Surrogate-model predictions

{"compound": "tetragonal W2B (001) on top of cubic LaN (100)", "method": "ML-predicted r2SCAN+rVV10", "remark": "this method failed a lab check: work of separation", "W_sep [J m-2]": 3.45}
{"compound": "CsCl-type TbMg (111) on top of face-centered cubic Al (111)", "method": "ML-predicted r2SCAN+rVV10", "W_sep [J m-2]": 2.09}
{"compound": "tetragonal ZrH2 (101) on top of hexagonal Tm (0001)", "method": "ML-predicted r2SCAN+rVV10", "W_sep [J m-2]": 2.33}
{"compound": "Ni (111)/WB (110) interface", "method": "ML-predicted r2SCAN+rVV10", "remark": "this method has passed no lab check, and failed one on pairs that react", "W_sep [J m-2]": 4.32}
{"compound": "Ni(111) on B2O3(01−11) (trigonal boria structure)", "method": "ML-predicted r2SCAN+rVV10", "remark": "this method failed a lab check: a work of adhesion's change between two substrates", "W_sep [J m-2]": 0.64}
{"compound": "cubic YMg (111) on top of trigonal CaMg2Bi2 (10-11)", "method": "ML-predicted r2SCAN+rVV10", "remark": "this method failed a lab check: work of separation", "W_sep [J m-2]": 1.31}
{"compound": "tetragonal Cu2HgSiTe4 (001) on top of cubic MgRh2O4 (100)", "method": "ML-predicted r2SCAN+rVV10", "W_sep [J m-2]": 1.47}
{"compound": "tetragonal MgF2 (100) on top of hexagonal LiO (11-20)", "method": "ML-predicted r2SCAN+rVV10", "W_sep [J m-2]": 1.21}
{"compound": "tetragonal TiSb2 (101) on top of B2 YbIn (111)", "method": "ML-predicted r2SCAN+rVV10", "W_sep [J m-2]": 1.72}
{"compound": "monoclinic V2O5 (001) on top of trigonal Li2CeP2 (0001)", "method": "ML-predicted r2SCAN+rVV10", "W_sep [J m-2]": 0.85}
{"compound": "cubic ZrC (100) on top of orthorhombic IrSi (101)", "method": "ML-predicted r2SCAN+rVV10", "W_sep [J m-2]": 2.91}
{"compound": "I4/mmm TaNi2(001) on I-42m V3S(110)", "method": "ML-predicted r2SCAN+rVV10", "W_sep [J m-2]": 4.42}
{"compound": "Ga (010)/TaSi2 (0001) interface", "method": "ML-predicted r2SCAN+rVV10", "remark": "this method has passed no lab check, and failed one on pairs that react", "W_sep [J m-2]": 2.51}
{"compound": "cubic Rb2PtCl6 (110) on top of half-Heusler NbFeSb (110)", "method": "ML-predicted r2SCAN+rVV10", "W_sep [J m-2]": 1.39}
{"compound": "Pm-3m LiTl(110) on Pm-3m YPd3(100)", "method": "ML-predicted r2SCAN+rVV10", "W_sep [J m-2]": 2.49}
{"compound": "P21/c TaON(100) on R-3 BaSnF6(10-10)", "method": "ML-predicted r2SCAN+rVV10", "W_sep [J m-2]": 1.2}
{"compound": "Fm-3m NdTe(100) on P-6m2 TaN(10-10)", "method": "ML-predicted r2SCAN+rVV10", "W_sep [J m-2]": 1.5}
{"compound": "Cu(001) on Nb-ended Nb2AlC(0001) (211 MAX structure)", "method": "ML-predicted r2SCAN+rVV10", "remark": "this method has passed no lab check, and failed one on pairs that react", "W_sep [J m-2]": 4.53}
{"compound": "Pm-3m Cu3Au(111) on Fm-3m TiN(100)", "method": "ML-predicted r2SCAN+rVV10", "W_sep [J m-2]": 1.68}
{"compound": "tetragonal ZrSiSe (001) on top of orthorhombic Ag3Sn (100)", "method": "ML-predicted r2SCAN+rVV10", "W_sep [J m-2]": 0.62}
{"compound": "cubic V3Sb (111) on top of fcc Cu (111)", "method": "ML-predicted r2SCAN+rVV10", "W_sep [J m-2]": 3.24}
{"compound": "orthorhombic BaSiN2 (010) on top of monoclinic Pb2O3 (100)", "method": "ML-predicted r2SCAN+rVV10", "W_sep [J m-2]": 0.87}